- ErPtGa3 (space group Pm-3m): ML-r2SCAN meta-GGA plasma energy ħω_p 3.91 eV
- Sr<sub>4</sub>Li<sub>2</sub>Mg<sub>3</sub>BeAl<sub>2</sub>P<sub>8</sub> (space group P2<sub>1</sub>/m, no. 11): ML-DD-RSH-CAM with spin-orbit coupling estimated electronic band gap 1.88 eV